Machine-learned estimates follow: all values approximate what the named method would give, and none is a calculation or measurement. Some random noise has been added.

[estimated HSE06] The pair binding strength (energy by which the neutral pair lies below its separate neutral constituents) for the nearest-neighbour pair of an extra Mn atom between lattice sites and an interstitial Ni atom in WSe2 (P63/mmc) is 1.2 eV.
Estimated r2SCAN segregation energy per atom (most stable interface position minus a position inside the semiconductor) for B occupying one Si site located at the SiGe(110)/Tm boundary (remark: an idealized interface): about -0.46 eV.
Estimated r2SCAN+rVV10 film-substrate work of separation (including relaxation, with the impurity remaining on the surface where it is more stable) for tetragonal zirconia-type HfO2(101) coated with Cr(110), with 8.0e14 B atoms per square centimetre at the boundary (remark: this method failed a lab check: a work of adhesion's change between two substrates): about 1.26 J/m2.
When one Cr atom in an interstitial position at the junction of Zr2Ag and Ge(001) (remark: an idealized interface) is treated with estimated r2SCAN, the segregation energy per dopant atom is about -3.0 eV.
Question: For a vacant site bordered by one Mg and three B in substitutional positions in germanium, what is the overall cluster binding energy (all species neutral, positive when more stable than the fully separated parts) in estimated HSE06? Answer: 1.2 eV.
Estimated HSE06 | an empty Ge lattice site directly beside the Ba-on-Ge substitution in SiGe | pair dissociation energy (energy needed to split the neutral pair into isolated neutral defects) | 3.0 eV
Question: For a layer of TiN(001) on a substrate of rock salt-type TaN(110) with 0.29 ML of C sandwiched between them (remark: this method has passed no lab check, and failed one on pairs that react), what is the relaxed separation energy per unit area in estimated r2SCAN+rVV10? Answer: 1.7 J/m2.
For a single Ru interstitial held at a single Sn3V defect in Ge (Fd-3m), the neutral-interstitial binding energy at the estimated HSE06 level of theory is 2.2 eV.
The estimated HSE06 result for the pairing energy (isolated neutral defects minus neutral pair, positive if bound) of Ba substituting for Si with interstitial Cu as its nearest neighbour in silicon is 2.10 eV.
Modelling the Pt(001)/NaTaO3(120) (orthorhombic perovskite structure) junction incorporating 2.7 atoms/nm² of C (remark: this method failed a lab check: a work of adhesion's change between two substrates) with estimated r2SCAN+rVV10, one finds that the relaxed separation work (lower of the values for leaving the impurity on the film or on the substrate) is 0.9 J/m2.
In the estimated r2SCAN description of S on a host lattice site at the plane of contact between Zr2Si and SiGe(110) (remark: an idealized interface), the bulk-to-interface segregation energy is -2.9 eV.
With the estimated HSE06 functional, the interstitial detachment energy (cost of moving the added interstitial far from the cluster, all species neutral) for an extra Cu atom between lattice sites bound to a monovacancy with one Bi substituted in its first shell in Ge (Fd-3m) works out to 2.9 eV.
Note that the estimated HSE06 neutral complex binding energy for wurtzite GaN with the Bi_Ga substitutional defect sitting right next to the O_i defect is 2.6 eV.
We consider an interstitial Zr atom paired with a single H atom replacing As at nearest-neighbour distance in zinc-blende BAs, for which the estimated HSE06 pair dissociation energy (energy needed to split the neutral pair into isolated neutral defects) is 4.3 eV.
When ScPd2Ga (relaxed from COD 1523491) on Si(001) with substitutional C at the interface (remark: an idealized interface) is treated with estimated r2SCAN, the interfacial dopant segregation energy is about -0.81 eV.
The relaxed separation energy per unit area that estimated r2SCAN assigns to an interface holding 9.7e14 atoms/cm² of Cl between Al(111) and B-ended AlB2(0001) (aluminium diboride structure) (remark: not checked against measurements) is about 0.0 J/m².
What does estimated HSE06 give for the binding energy (separated minus paired, all defects neutral) of substitutional Sc on the Si site and F occupying one Ge site in adjacent positions in the SiGe, ordered as zinc blende (the real alloy is random) lattice? 3.5 eV.
